## triclinic Hf6FeO13 (#2)
ML-r2SCAN+U results
average electron effective mass: 8 m₀

## cubic GeHf4S8 (#216)
ML-r2SCAN+rVV10 results
bulk modulus: 61 GPa

## junction between InP and InAsP (P content 43.75%), pseudomorphic on InAs0.5625P0.4375(001)
ML-HSE06 with spin–orbit coupling results
remark: this method failed a lab check
valence band offset ΔEv (positive if lower in the second layer): -0.2 eV

## trigonal NiCrV6Zr4C4 (#156)
ML-r2SCAN results
bulk modulus: 177 GPa

## junction between Y0.5Bi0.5ScO3 and KTa0.75Sb0.25O3, pseudomorphic on NaTa0.25Nb0.75O3(001)
an ML model of a dielectric-dependent hybrid with spin–orbit coupling results
remark: this method failed a lab check
conduction band offset ΔEc (positive if lower in the first layer): -1.3 eV

## Pd(001) on Hf-ended SrHfO3(101) (orthorhombic perovskite structure)
ML-r2SCAN+rVV10 results
remark: this method failed a lab check
reversible work per unit area to separate the interface into two free surfaces: 1.6 J m-2

## ScB12/ZnO(10-10)
ML-r2SCAN with HSE06 band edges results
remark: this method failed a lab check
φBn: -0.3 eV

## triclinic C7H13O8N (#1), (210) slab
ML-r2SCAN+rVV10 results
ionisation energy: 6.4 eV

## tetragonal ZrFeCs2S4 (#111)
ML-r2SCAN+rVV10 results
predicted bandgap energy: 0.8 eV

## amorphous SiO2–HfO2 dielectric stack incorporating a layer of Sc–Ce–O with cation fractions of 75% Sc and 25% Ce
ML-r2SCAN results
remark: a learned potential made the glass; this method failed a lab check; the HfO2 is largely crystalline
ΔVt: -0.30 V

## LaH2/AlGaSb2(001)
ML-r2SCAN with HSE06 band edges results
remark: this method failed a lab check
φBn: 0.1 eV

## film of largely disordered VZr on amorphous Al2O3, with 2 O/nm² at the interface
ML-r2SCAN results
remark: a learned potential made the glass
unrelaxed work of separation: 3.6 J m-2

## Ni8Ge3 (C2/m), (113) surface
an ML model of the study of adsorption in HSE06 (starting from r2SCAN's structures) results
HSE06 adsorption energy of H: -0.9 eV

## CaGeO3 garnet, nickel replacing germanium (Ni(Ge))
ML-HSE06 results
remark: further charges may be stable
acceptor ionization energy (0/-1): 1.3 eV

## TiAl3(001) [I4/mmm] contact on Sb2Se3(100) [Pnma]
ML-r2SCAN+rVV10 with HSE06 band edges results
remark: this method failed a lab check
φBn: 0.6 eV

## LuNiGa4 (Cmcm), (100) surface
ML-r2SCAN results
work function: 4.3 eV

## orthorhombic Fe13Ge3 (#38), neutral germanium vacancy defect (Vac(Ge)), Ge-rich limit
ML-r2SCAN results
ΔEf: 1.5 eV

## Zr4Zn6Ga8Rh (P-3m1), (0001) surface
ML-r2SCAN results
surface energy γ: 1.1 J m-2

## rhombohedral Sr4Se3 (#166)
ML-rev-vdW-DF2 results
enthalpy of formation: -1.8 eV per atom

## PtSn4/diamond(111)
ML-r2SCAN results
specific interface energy γi: 3.6 J m-2

## W39Ni24Sn23B14 amorphous alloy
ML-r2SCAN results
remark: a learned potential made the glass
ΔEf: 0.3 eV per atom

## CsMgF3 (Pm-3m)
ML-r2SCAN results
remark: without LO-TO splitting
highest Γ-point phonon frequency: 354 cm-1

## MnSn5H6CNO6 (Cm)
ML-r2SCAN+U+rVV10 results
average electron effective mass: 1.2 m₀

## SrCl2O4 homobilayer
ML-r2SCAN+rVV10 results
remark: this method failed a lab check
energy per unit area required to separate the layers: 0.32 J m-2

## a-ZnO-Al2O3-GeO2 (molar ratio 59.6:17:23.4)
ML-r2SCAN+rVV10 results
remark: a learned potential made the glass
tensile modulus: 98 GPa

## amorphous Y46N40Si14 oxide
ML-r2SCAN results
remark: a learned potential made the glass
total dielectric constant (electronic + ionic): 13

## Sc3AlO6 (R-3), (10-17) surface, from the bulk band edges
ML-r2SCAN results
ionisation energy: 6.3 eV

## orthorhombic GdTbO3 (#62)
ML-r2SCAN+U and HSE06 results
static dielectric constant: 32

## tetragonal CuPdBaSi2 (#119)
ML-r2SCAN results
shear elastic modulus: 38 GPa

## tetragonal SbPO5 (#92)
ML-r2SCAN results
bulk modulus: 115 GPa

## tetragonal Ti2Pr2O5S2 (#139), (103) slab
ML-r2SCAN results
surface energy γ: 1.0 J m-2

## rhombohedral La2PbO4 (#166)
ML-r2SCAN results
average electron effective mass: 0.9 m₀